Surrogate-model predictions

We ran surrogate r²SCAN+rVV10 on the hexagonal Ru(0001)/tetragonal Y2BiO2(001) interface and found that its work of separation is 3.1 J/m².
When the monoclinic Ni3Sn4(001)/tetragonal Cu2ZnGeTe4(001) interface is calculated with surrogate r²SCAN+rVV10 (remark: this method failed a lab check: work of separation), the work of separation is 1.4 J/m².
We ran surrogate r²SCAN+rVV10 on Fd-3m SrPd2(111) on P63/mmc Tm(0001) and found that its work of separation is 2.5 J/m².
We ran surrogate r²SCAN+rVV10 on the cubic LaS(100)/tetragonal Sr2Nb5O9(001) interface and found that its work of separation is 2.1 J/m².
We ran surrogate r²SCAN+rVV10 on the cubic RuAl(100)/tetragonal CuAlS2(101) interface (remark: this method failed a lab check: work of separation) and found that its work of separation is 2.9 J/m².
We ran surrogate r²SCAN+rVV10 on Imm2 Cu2GeTe3(121) on P-3m1 BaMg2Sb2(0001) (remark: this method failed a lab check: work of separation) and found that its work of separation is 0.6 J/m².
When the hexagonal ThIr5(11-21)/orthorhombic GeSe(100) interface is calculated with surrogate r²SCAN+rVV10 (remark: this method failed a lab check: work of separation), the work of separation is 2.2 J/m².
When the cubic SrMg(111)/cubic CoSi(111) interface is calculated with surrogate r²SCAN+rVV10, the work of separation is 3 J/m².
When the hexagonal LaCu2(0001)/cubic FeRh(100) interface is calculated with surrogate r²SCAN+rVV10, the work of separation is 3.6 J/m².
We ran surrogate r²SCAN+rVV10 on the cubic PdCu3(100)/orthorhombic TiSi(110) interface and found that its work of separation is 3.3 J/m².
We ran surrogate r²SCAN+rVV10 on a film of Cu(111) on Si-terminated CoSi(111) (FeSi type) (remark: this method has passed no lab check, and failed one on pairs that react) and found that its work of separation is 3.2 J/m².
We ran surrogate r²SCAN+rVV10 on Pm-3m FeCo(110) on Pm-3m CsCl(110) (remark: this method failed a lab check: work of separation) and found that its work of separation is 0.5 J/m².
We ran surrogate r²SCAN+rVV10 on the tetragonal TmOI(001)/orthorhombic BaB2Se6(001) interface and found that its work of separation is 0.2 J/m².
We ran surrogate r²SCAN+rVV10 on Pm-3m ZrRh3(110) on Fm-3m ErSb(100) and found that its work of separation is 2.9 J/m².
When a film of W(110) on Sr-terminated SrMoO3(001) (cubic perovskite type) is calculated with surrogate r²SCAN+rVV10 (remark: this method has passed no lab check, and failed one on pairs that react), the work of separation is 1.4 J/m².
We ran surrogate r²SCAN+rVV10 on Pmn21 AgCd2GaS4(010) on Pnma LaAsTe(101) and found that its work of separation is 0.8 J/m².